Estimates from a network trained on simulations (not calculations).

the interface of potassium tantalate with La₀.₅Y₀.₅Sc₀.₅In₀.₅O₃ grown on SrTiO₃(001) was studied in an ML model of a dielectric-dependent hybrid+SOC (remark: this method failed a lab check), where its conduction band discontinuity ΔE_c (positive if higher in La₀.₅Y₀.₅Sc₀.₅In₀.₅O₃) equals 2.92 eV.

Within ML-r2SCAN, the (101) surface plane of La₂CrB₁₀ (lanthanum chromium boride) (Pbam) is found to have a γ_surf of 2.10 J/m².

the tantalum(110)/B-terminated zirconium diboride (0001) interface was studied in ML-r²SCAN+rVV10 (remark: this method failed a lab check), where its work of separation W_sep equals 6.59 J/m².

Rb₃NbSe₄ (rubidium niobium selenide) (P1) was studied in ML-r²SCAN+rVV10, where its heat of formation equals -1.29 eV atom⁻¹.

TiY₂NbSi₄ (titanium yttrium niobium silicide) (Pmm2) was studied in ML-r2SCAN, where its bulk modulus B equals 123 GPa.

Within ML-r²SCAN+rVV10, Fr₂Se₂ (francium selenide) (Immm) is found to have a bulk modulus B of 13.1 GPa.

Within ML-r2SCAN, amorphous Ga47Mg29Sb24 oxide (remark: a learned potential made the glass) is found to have a static relative permittivity of 11.9.

Within ML-r²SCAN+rVV10 with HSE06 band edges, Ni(111) on ZnTiO3(10−14) (ilmenite structure) is found to have an n-type SBH of 1.51 eV.

The (0001) surface of Hf2Ga7CoIr2 (P-3m1) was studied in ML-r2SCAN, where its γ_surf equals 1.23 J/m².

zirconia covered by crystalline Nb₃ZrC₄ was studied in ML-r2SCAN (remark: a learned potential made the glass), where its ideal work of separation with unrelaxed surfaces equals 1.84 J/m².

Within ML-r2SCAN, amorphous Al84Sr11Ti5 oxynitride with 7% N (remark: a learned potential made the glass) is found to have an estimated bandgap with tail states of 3.09 eV.

a-SiO₂/a-HfO₂ (oxide layer: 50% La + 50% Ta) was studied in ML-r2SCAN (remark: a learned potential made the glass; this method failed a lab check; the HfO2 is largely crystalline), where its change in threshold voltage equals -0.363 V.

The (001) surface of In3BiS (P21/m) was studied in ML-r²SCAN+rVV10, where its vacuum work function equals 4.19 eV.

Ti₂Mn₁₂P₇ (titanium manganese phosphide) (P6̄) was studied in ML-r2SCAN, where its bulk modulus B equals 112 GPa.

Pd₂CuNb intermetallic (Pmc2₁) was studied in ML-r2SCAN, where its heat of formation equals -0.27 eV atom⁻¹.

the (100) Y₂Lu₄Co₂Ni₂O₁₅ surface (P2₁) (from the bulk band edges) was studied in ML-HSE06, where its ionization potential equals 5.63 eV.

Within ML-r2SCAN, the Ti(Tl) alloy at 700 K is found to have a grain boundary segregation free energy of -0.33 eV.

Within ML-r²SCAN+rVV10, a neutral silver vacancy defect in LiAgTe (lithium silver telluride) (P6₃/mmc) (Ag-rich regime) is found to have a defect formation enthalpy ΔH_f of 0.05 eV.

Within ML-r²SCAN+D4, InSi₂As₃ (I4̄) is found to have a modulus of rigidity of 36.1 GPa.

non-crystalline ZnO–MgO–Al₂O₃ (72.3 mol% ZnO, 21.3 mol% MgO, 6.4 mol% Al₂O₃) was studied in ML-r²SCAN+rVV10 (remark: a learned potential made the glass), where its ΔE_f equals -2.03 eV atom⁻¹.

Within ML-r2SCAN, non-crystalline Si₀.₇₂Sr₀.₂₈O₁.₂₅N₀.₃₁ (remark: a learned potential made the glass) is found to have a formation energy E_f of -2.63 eV atom⁻¹.

Cl in Al at 500 K was studied in ML-r2SCAN, where its grain boundary segregation free energy equals -1.42 eV.

Within ML-HSE06, Ca₂PbGeN₄ (I4̄2m) is found to have an estimated band gap E_g of 1.20 eV.

Li8Y4Pd9Pt3 (C2/m) was studied in ML-r2SCAN, where its unscreened plasma frequency equals 3.38 eV.